Task: estimate the ML-r2SCAN+rVV10 result for an Al(111)/SrMoO4(112) stack (remark: this method failed a lab check).
Answer: reversible work per unit area to separate the interface into two free surfaces 0.7 J/m^2

Q: What does ML-r2SCAN meta-GGA give for Li2Mg3Fe2NiH14 (No. 143)?
A: The electron effective mass m* is 1.3 m₀.

Q: What does ML-r2SCAN meta-GGA give for Ti4Au2C (No. 139)?
A: The Drude plasma energy ħΩ_p is 2.3 eV.

Q: What does ML-r2SCAN+rVV10 give for a-TiHfON (33 at.% Ti, 4.9 at.% Hf, 34.1 at.% O and 27.9 at.% N) (remark: a learned potential made the glass)?
A: The density is 5.0 g/cc.